Estimates, from a fitted model

For each compound: ML-estimated thermal conductivity [W/(m K)]; ML-estimated Debye temperature [K]; ML-estimated shear modulus [GPa]
Cs12Bi4S13: 0.494 126 7.2
KBaF3: 2.42 281 19.4
NaK2I3: 1.10 138 6.8
CdGe0.06P2Si0.94: 10.8 361 40.0
FeGeS3: 3.09 277 23.6
Te3Si3Cu25S18: 0.89 274 28.1
Yb2Te2O7: 2.58 324 42.8
LaAl8Cr4: 5.1 473 70
YbPd2Sb2: 16.5 184 23.9
Cs2ZrP2Pd3S11: 1.16 186 11.5
Ge3NiP4: 8.5 436 49.5
Zn3Rh: 41.8 344 51
VCoS2: 4.00 390 55
Ti0.3Fe0.7CoSb: 7.3 358 64
SnO0.11Se0.89: 0.97 190 18.6
CeCuSeO (space group P4/nmm): 2.15 263 37.3